# Machine-learning estimates for materials that may not exist (not simulated directly)

formula & method & remark & dens. [g/cc] \\
\hline
amorphous niobium boron tellurium oxynitride (B/(Nb+B+Te) = 0.29, Te/(Nb+B+Te) = 0.28, N/(N+O) = 0.3) & ML-r2SCAN+rVV10 & a learned potential made the glass & 4.54 \\
a-HfO$_2$–WO$_3$–Al$_2$O$_3$–In$_2$O$_3$ (39.5 mol% HfO$_2$, 33.1 mol% WO$_3$, 14.6 mol% Al$_2$O$_3$, 12.7 mol% In$_2$O$_3$) & ML-r2SCAN+rVV10 & a learned potential made the glass & 6.74 \\
amorphous Al54B46 oxynitride with 33% N & ML-r2SCAN+rVV10 & a learned potential made the glass & 2.67 \\
amorphous Ga53Ni36P11 oxide & ML-r2SCAN+rVV10 & a learned potential made the glass & 4.80 \\
a-Ge$_{39}$Sb$_{35}$Se$_{26}$ (at.%) & ML-r2SCAN+rVV10 & a learned potential made the glass & 5.41 \\
a-Al$_2$O$_3$–TiO$_2$–HfO$_2$ (22.7 mol% Al$_2$O$_3$, 41.7 mol% TiO$_2$, 35.6 mol% HfO$_2$) & ML-r2SCAN+rVV10 & a learned potential made the glass & 5.57 \\
a-La$_2$O$_3$–Nb$_2$O$_5$ (82 mol% La$_2$O$_3$, 18 mol% Nb$_2$O$_5$) & ML-r2SCAN+rVV10 & a learned potential made the glass & 6.03 \\
amorphous La73Cu19Sr8 oxide & ML-r2SCAN+rVV10 & a learned potential made the glass & 6.04 \\
a-SiO$_2$–Ta$_2$O$_5$–TiO$_2$ (69.4 mol% SiO$_2$, 15.6 mol% Ta$_2$O$_5$, 15 mol% TiO$_2$) & ML-r2SCAN+rVV10 & a learned potential made the glass & 3.86 \\
a-Ge$_{12}$P$_{45}$Se$_{43}$ (at.%) & ML-r2SCAN+rVV10 & a learned potential made the glass & 3.63 \\
amorphous Fe$_{47}$Co$_{33}$Zr$_{20}$ alloy (at.%) & ML-r2SCAN meta-GGA & a learned potential made the glass & 7.77 \\
a-La$_{20}$Zn$_{11}$W$_5$Si$_{64}$ (at.%) & ML-r2SCAN meta-GGA & a learned potential made the glass & 5.38 \\
a-Si$_{0.81}$B$_{0.19}$O$_{1.18}$N$_{0.48}$ & ML-r2SCAN+rVV10 & a learned potential made the glass & 2.37 \\
a-Sn$_3$Ge$_8$Sb$_{41}$S$_{48}$ (at.%) & ML-r2SCAN+rVV10 & a learned potential made the glass & 4.40 \\
amorphous Cu86Si14 oxynitride with 60% N & ML-r2SCAN+rVV10 & a learned potential made the glass & 5.08 \\
a-Si$_{0.53}$Ca$_{0.47}$O$_{1.02}$N$_{0.34}$ & ML-r2SCAN+rVV10 & a learned potential made the glass & 2.88 \\